Compound	Symmetry	System	Functional	Remark	Result
a-As–Se–S (24 at.% As, 64 at.% Se and 12 at.% S)	-	-	ML-r²SCAN+rVV10	a learned potential made the glass	density ρ 4.1 g/cm^3
inverse spinel MgGa<sub>2</sub>O<sub>4</sub> (102)	P4<sub>1</sub>22	-	ML-r2SCAN	-	surface energy γ 1.6 J m⁻²
C10H16CoN2O4S4	P21/c	-	ML-HSE06	-	predicted band-gap energy 3.3 eV
bilayer ThTe3	-	-	ML-r²SCAN+rVV10	this method failed a lab check	energy per unit area required to separate the layers 0.29 J m⁻²
HfGa3 on Ge(111)	-	-	ML-r²SCAN with HSE06 band edges	this method failed a lab check	E<sub>c</sub> − E<sub>F</sub> at the interface 0.6 eV
In<sub>3</sub>CuAsPS<sub>6</sub> (101)	I4mm	-	ML-r²SCAN+rVV10	-	ionisation energy 5.3 eV
CuPt<sub>3</sub>WO<sub>8</sub>	I4<sub>1</sub>md	-	ML-HSE06	-	predicted band-gap energy 0.3 eV
AlGaN<sub>2</sub>(010) [Pmc2<sub>1</sub>] [wurtzite (10-10)] on a ScAuSn(110) [F-43m] substrate, coincidence cell 2	-	-	ML-r²SCAN+rVV10 with HSE06 band edges	-	valence band step from the substrate to the film -2.6 eV
Sr2Sc2O5	C2/m	Dy on Sc's site	an ML model of the study of a defect (r²SCAN, against HSE06's band edges)	further charges may be stable	mid-gap defect formation energy in the most favourable chemical-potential limit 0.3 eV
Li2MgSiTe4	I-4	neutral vacant Li site, Li-rich	ML-r²SCAN+rVV10	-	E<sub>form</sub> 2.6 eV
LiAc<sub>2</sub>HS<sub>3</sub>	Immm	temperature: 300	ML-r²SCAN+rVV10	-	κ<sub>L</sub> (avg., isotopically pure, 300 K, r2SCAN-BTE) 3 W/mK
Ru	P63/mmc	dilute As solute	ML-r2SCAN	-	E<sub>sol</sub> relative to the pure solute element 0.7 eV
amorphous Ni–Ti–Si alloy (68 at.% Ni, 24 at.% Ti and 8 at.% Si)	-	-	ML-r2SCAN	a learned potential made the glass	formation energy per atom -0.4 eV/atom
Cr	Fm-3m	Sr in dilute solid solution	ML-r2SCAN	-	E<sub>sol</sub> relative to the pure solute element 5.5 eV
Pb3Bi2Te6	R-3m	temperature: 300	ML-r2SCAN	-	κ<sub>L</sub> (avg., isotopically pure, 300 K, r2SCAN-BTE) 0.9 W/mK
a-Ta-Si-O-N (cation ratio Ta:Si = 65:35, N/(N+O) = 0.34)	-	-	an ML model of a learned potential	-	density ρ 5.9 g/cm^3
a-Ge–Si–Te–S (45 at.% Ge, 24 at.% Si, 9 at.% Te and 22 at.% S)	-	-	ML-r²SCAN+rVV10	a learned potential made the glass	density ρ 4.0 g/cm^3
amorphous Co74Si22Y4 oxide	-	-	ML-r²SCAN+rVV10	a learned potential made the glass	Young's modulus E 90 GPa
CeTl2Bi2O6	C2/m	O vacancy	ML-r²SCAN with HSE06 band edges	further charges may be stable	transition level ε(0/-) measured from the VBM 1.8 eV
BaIn<sub>3</sub>GeIr<sub>2</sub>	Cmcm	-	ML-r2SCAN	-	predicted band-gap energy 0.0 eV
HfSe<sub>3</sub>	P2<sub>1</sub>/m	P<sub>Se</sub> center	ML-r²SCAN+rVV10 with HSE06 band edges	further charges may be stable	transition level ε(0/-) measured from the VBM 0.4 eV
Cu<sub>2</sub>ZnGeO<sub>4</sub>	P4/nmm	-	ML-r²SCAN+rVV10	-	direction-averaged coefficient of linear thermal expansion (CLTE) at room temperature 6 ppm/K
GdInSe<sub>3</sub> (110)	Cmc2<sub>1</sub>	-	an ML model of the study of adsorption in HSE06+D4 (starting from r²SCAN+rVV10's structures)	-	adsorption energy ΔE_S calculated with HSE06+D4 0.3 eV
Ru<sub>2</sub>Cr<sub>3</sub>O<sub>12</sub>	Cmm2	-	ML-r2SCAN	-	compression modulus 59 GPa